Machine-learning estimates, not calculations

When cubic Ge (100)/tetragonal SrHCl (001) is calculated with ML-estimated r2SCAN+rVV10, the separation work is 0.37 J/m².
When P63/mmc MoSe2(0001) on P-4m2 InGaSb2(100) [zincblende (110)] is calculated with ML-estimated r2SCAN+rVV10, the separation work is 0.26 J/m².
When bcc Cr (100)/orthorhombic RuB2 (001) is calculated with ML-estimated r2SCAN+rVV10, the separation work is 4.52 J/m².
When fluorite CaF2 (110)/rhombohedral NaScO2 (0001) is calculated with ML-estimated r2SCAN+rVV10, the separation work is 1.08 J/m².
We ran ML-estimated r2SCAN+rVV10 on hexagonal Ti2GaC (0001)/cubic SrTl (111) and found that its separation work is 2.39 J/m².
When rhombohedral As (0001)/rhombohedral KYS2 (10-14) is calculated with ML-estimated r2SCAN+rVV10 (remark: this method failed a lab check: work of separation), the separation work is 0.34 J/m².
When P-31m SrSb2O6(10-11) on P-31m CaSb2O6(10-11) is calculated with ML-estimated r2SCAN+rVV10, the separation work is 2.31 J/m².
We ran ML-estimated r2SCAN+rVV10 on I4/mcm Hf2Ge(112) on P-3m1 La2O2S(0001) (remark: this method failed a lab check: work of separation) and found that its separation work is 1.63 J/m².
We ran ML-estimated r2SCAN+rVV10 on monoclinic NdS2 (100)/rhombohedral RbErO2 (0001) and found that its separation work is 0.33 J/m².
We ran ML-estimated r2SCAN+rVV10 on β-Ta2N (11-2-1)/hcp Lu (0001) and found that its separation work is 3.52 J/m².
We ran ML-estimated r2SCAN+rVV10 on hexagonal PtSb (10-10)/chalcopyrite MgGeP2 (110) (remark: this method failed a lab check: work of separation) and found that its separation work is 1.4 J/m².
When fcc Au (111)/rhombohedral CaCO3 (0001) is calculated with ML-estimated r2SCAN+rVV10 (remark: this method failed a lab check: work of separation), the separation work is 0.54 J/m².
We ran ML-estimated r2SCAN+rVV10 on hexagonal YGa2 (0001)/chalcopyrite AgAlTe2 (110) (remark: this method failed a lab check: work of separation) and found that its separation work is 1.81 J/m².
When cubic LaH2 (111)/rhombohedral Cs2O (0001) is calculated with ML-estimated r2SCAN+rVV10 (remark: this method failed a lab check: work of separation), the separation work is 0.27 J/m².
We ran ML-estimated r2SCAN+rVV10 on rhombohedral PtTe (0001)/trirutile MgSb2O6 (001) (remark: this method failed a lab check: work of separation) and found that its separation work is 0.53 J/m².
We ran ML-estimated r2SCAN+rVV10 on orthorhombic PtO2 (100)/mullite-type Bi2Al4O9 (100) and found that its separation work is 0.63 J/m².